Estimates from a network trained on simulations for materials that may not exist:

ML-r2SCAN+rVV10 predicts that Cu₃Au(111)/1L ZrS₃ has an energy per unit area to separate the interface into unrelaxed slabs of 1.08 J/m^2.

ML-r2SCAN+rVV10 predicts that glassy SiO₂-TiO₂-MgO (molar ratio 85:8:7) (remark: a learned potential made the glass) has a formation energy E_f of -2.98 eV atom⁻¹.